Machine-learning estimates, not calculations

Formula; Functional; Remark; Result
tetragonal TaAs(103) on rhombohedral YOF(0001); ML-r2SCAN+rVV10; this method failed a lab check: work of separation; work of separation per unit area 0.5 J/m^2
P63mc MgTe(10-10) on Pnnm FeSe2(010); ML-r2SCAN+rVV10; -; work of separation per unit area 0.7 J/m^2
NiAl(110) on a GaN(11−20) (wurtzite type) substrate; ML-r2SCAN+rVV10; this method failed its lab check; interface separation energy 1.6 J/m^2
Ni(111) on C(0001) (graphite structure); ML-r2SCAN+rVV10; this method failed its lab check; interface separation energy 0.4 J/m^2
P42/nmc ZrO2(001) on C2/m ZnV2O6(001); ML-r2SCAN+rVV10; -; work of separation per unit area 1.3 J/m^2
Pm-3m YZn(100) on F-43m LiAlGe(110); ML-r2SCAN+rVV10; this method failed a lab check: work of separation; work of separation per unit area 2.2 J/m^2
tetragonal Fe2B(001) on tetragonal TaP(001); ML-r2SCAN+rVV10; -; work of separation per unit area 4.8 J/m^2
I4/mmm Pa(110) on Fm-3m Co(100); ML-r2SCAN+rVV10; -; work of separation per unit area 5.3 J/m^2
cubic ZrO2(111) on rhombohedral RbHoS2(0001); ML-r2SCAN+rVV10; -; work of separation per unit area 0.2 J/m^2
orthorhombic PtSi(011) on hexagonal MoSe2(0001); ML-r2SCAN+rVV10; this method failed a lab check: work of separation; work of separation per unit area 0.6 J/m^2
orthorhombic WP2(010) on orthorhombic TiGe2(111); ML-r2SCAN+rVV10; -; work of separation per unit area 1.9 J/m^2
cubic SrPd2(111) on cubic SrCl2(111); ML-r2SCAN+rVV10; this method failed a lab check: work of separation; work of separation per unit area 0.5 J/m^2
CrSi2-type NbGe2(10-10) on pyrite-type PtAs2(110); ML-r2SCAN+rVV10; this method failed a lab check: work of separation; work of separation per unit area 2.3 J/m^2
NaCl-type NaI(110) on t-ZrO2(100); ML-r2SCAN+rVV10; -; work of separation per unit area 0.6 J/m^2
cubic TiIr3(110) on cubic Rb2O(110); ML-r2SCAN+rVV10; this method failed a lab check: work of separation; work of separation per unit area 1.9 J/m^2
hexagonal NbN(10-10) on face-centered cubic Al(110); ML-r2SCAN+rVV10; -; work of separation per unit area 2.4 J/m^2
tetragonal Nb5Si3(101) on tetragonal Sr4P2O(101); ML-r2SCAN+rVV10; this method failed a lab check: work of separation; work of separation per unit area 1.6 J/m^2
rhombohedral Bi(0001) on orthorhombic KO(110); ML-r2SCAN+rVV10; this method failed a lab check: work of separation; work of separation per unit area 0.4 J/m^2
P6/mmm ScB2(10-11) on Pm-3m FeCo(110); ML-r2SCAN+rVV10; -; work of separation per unit area 4.1 J/m^2
Na(110) on a PbF2(110) (fluorite type) substrate; ML-r2SCAN+rVV10; this method failed a lab check: a work of adhesion's change between two substrates; interface separation energy 0.6 J/m^2
hexagonal Ti2AlC(0001) on hexagonal LiO(0001); ML-r2SCAN+rVV10; this method failed a lab check: work of separation; work of separation per unit area 10.9 J/m^2
tetragonal ScVO4(100) on cubic Ge(111); ML-r2SCAN+rVV10; -; work of separation per unit area 0.8 J/m^2
face-centered cubic Pt(110) on MgCu2-type YNi2(110); ML-r2SCAN+rVV10; -; work of separation per unit area 5 J/m^2
F-43m AlAs(110) on I-42d CuAlSe2(103); ML-r2SCAN+rVV10; -; work of separation per unit area 0.7 J/m^2